formula; theory; remark; V_th shift [V]
amorphous SiO2/HfO2 stack with an oxide layer whose cations are 75% praseodymium and 25% radium; ML-r2SCAN; "a learned potential made the glass; this method failed a lab check; the HfO2 is largely crystalline"; -0.792
amorphous SiO2/HfO2 stack with an oxide layer whose cations are 50% gallium and 50% thorium; ML-r2SCAN; "a learned potential made the glass; this method failed a lab check; the HfO2 is largely crystalline"; -0.144
amorphous SiO2/HfO2 stack with an oxide layer whose cations are 75% samarium and 25% lithium; ML-r2SCAN; "a learned potential made the glass; this method failed a lab check; the HfO2 is largely crystalline"; -0.640
amorphous SiO2/HfO2 stack with an oxide layer whose cations are 75% holmium and 25% tantalum; ML-r2SCAN; "a learned potential made the glass; this method failed a lab check; the HfO2 is largely crystalline"; -0.235
amorphous SiO2/HfO2 stack with an oxide layer whose cations are 50% technetium and 50% titanium; ML-r2SCAN; "a learned potential made the glass; this method failed a lab check; the HfO2 is largely crystalline"; -0.215
amorphous SiO2/HfO2 stack with an oxide layer whose cations are 75% neodymium and 25% beryllium; ML-r2SCAN; "a learned potential made the glass; this method failed a lab check; the HfO2 is largely crystalline"; -0.463
amorphous SiO2/HfO2 stack with an oxide layer whose cations are 75% beryllium and 25% barium; ML-r2SCAN; "a learned potential made the glass; this method failed a lab check; the HfO2 is largely crystalline"; -0.417
amorphous SiO2/HfO2 with an oxide layer of 50% Mg and 50% Y; ML-r2SCAN; "a learned potential made the glass; this method failed a lab check; the HfO2 is largely crystalline"; -0.371
amorphous SiO2/HfO2 with an oxide layer of 75% Ho and 25% Ca; ML-r2SCAN; "a learned potential made the glass; this method failed a lab check; the HfO2 is largely crystalline"; -0.503
amorphous SiO2/HfO2 stack with an oxide layer whose cations are 75% gadolinium and 25% lanthanum; ML-r2SCAN; "a learned potential made the glass; this method failed a lab check; the HfO2 is largely crystalline"; -0.506
amorphous SiO2/HfO2 stack with an oxide layer whose cations are 75% titanium and 25% actinium; ML-r2SCAN; "a learned potential made the glass; this method failed a lab check; the HfO2 is largely crystalline"; -0.238
amorphous SiO2/HfO2 stack with an oxide layer whose cations are 75% tin and 25% bismuth; ML-r2SCAN; "a learned potential made the glass; this method failed a lab check; the HfO2 is largely crystalline"; -0.212
amorphous SiO2/HfO2 with an oxide layer of 75% Yb and 25% Ga; ML-r2SCAN; "a learned potential made the glass; this method failed a lab check; the HfO2 is largely crystalline"; -0.182
amorphous SiO2/HfO2 with an oxide layer of 50% Li and 50% Sn; ML-r2SCAN; "a learned potential made the glass; this method failed a lab check; the HfO2 is largely crystalline"; -0.470
amorphous SiO2/HfO2 with an oxide layer of 50% Si and 50% Zr; ML-r2SCAN; "a learned potential made the glass; this method failed a lab check; the HfO2 is largely crystalline"; -0.127
amorphous SiO2/HfO2 with an oxide layer of 75% Ti and 25% Ho; ML-r2SCAN; "a learned potential made the glass; this method failed a lab check; the HfO2 is largely crystalline"; -0.111